ZnSe/Al₀.₃₇₅Ga₀.₆₂₅As₀.₆₂₅P₀.₃₇₅ heterostructure on InAs(001)
functional: ML-HSE06 + SOC
remark: this method failed a lab check
valence band lineup (first layer measured from the second layer): -0.60 eV

GaAsSb (Sb content 62.5%)/CdSeTe (Te content 25%) heterostructure on GaAs(001)
functional: ML-HSE06 + SOC
remark: this method failed a lab check
valence band lineup (first layer measured from the second layer): 0.92 eV

In₀.₉₃₇₅Al₀.₀₆₂₅As₀.₁₈₇₅P₀.₈₁₂₅/InAlP (In content 93.75%) heterostructure on In₀.₂₅Al₀.₇₅As(001)
functional: ML-HSE06 + SOC
remark: this method failed a lab check
valence band lineup (first layer measured from the second layer): 0.14 eV

Ge/In₀.₅Al₀.₄₃₇₅Ga₀.₀₆₂₅As₀.₈₇₅Sb₀.₁₂₅ heterostructure on GaAs(001)
functional: ML-HSE06 + SOC
remark: this method failed a lab check
valence band lineup (first layer measured from the second layer): 0.41 eV